Mg₃Ni₂Si₂ (Immm, orthorhombic)
functional: ML-DFT (r2SCAN)
estimated band gap: 0.00 eV

AlGaSb (25% Al)/ZnSeTe (12.5% Te) heterojunction, pseudomorphic on InP(001)
functional: ML-HSE06 + spin-orbit coupling
remark: this method failed a lab check
barrier height for holes going from Al₀.₂₅Ga₀.₇₅Sb to ZnSe₀.₈₇₅Te₀.₁₂₅: 1.39 eV

β-O₈U₃
functional: ML-r2SCAN+U
effective mass (holes): 29.0 m_0

BeGaLiTe₄Zn (I-4, tetragonal)
functional: ML-HSE06 with spin-orbit coupling where it matters, averaged at 300 K, over all directions
⟨mh*⟩ (HSE06): 0.46 m_0